Estimates, from a fitted model

For each compound: ML-estimated energy of formation [eV/atom]; ML-estimated thermal conductivity κ [W/(m K)]; ML-estimated Debye temperature Θ_D [kelvin]
intermetallic Ga2MnAl = -0.19, 17.3, 384
barium gadolinium oxide Ba3Gd4O9 = -3.46, 1.50, 329
KTe4 = -0.35, 0.93, 135
orthorhombic zinc germanide ZnGe2 (Pbca) = 0.00, 11.7, 319
AsCu3S3 = -0.26, 0.85, 214
titanium iridium selenide TiIrSe4 = -0.79, 4.15, 218
SrDy2CoO6 = -2.96, 2.20, 399
BrF4Rb = -1.68, 0.71, 165
intermetallic ZrNb2 = -0.05, 16.2, 201
gallium arsenide GaAs3 = -0.19, 4.58, 275
Re5Ge3 = 0.00, 7.9, 292
I2Li2O8Pr2Se = -2.16, 1.06, 275
tetragonal SV2 (P42/mnm) = -0.76, 8.6, 511
GaS1.3Se0.03 = -1.00, 2.14, 295
potassium zinc nitride KZnN = -0.19, 6.7, 365
calcium rhenium chloride CaRe2Cl10 = -1.20, 1.03, 156
lithium tantalum ruthenium oxide LiTaRuO5 = -2.24, 3.65, 429
NAs2 = 0.15, 9.1, 294
intermetallic Cr3Zn = 0.00, 9.7, 489
Ag6BrS5Sb = -0.22, 0.207, 157
intermetallic CdInIr = -0.16, 12.9, 231
SiSn3Sr = -0.36, 15.3, 203
intermetallic Ti2Zn = -0.16, 20.0, 409
Sb2Te4O11 = -1.25, 2.24, 263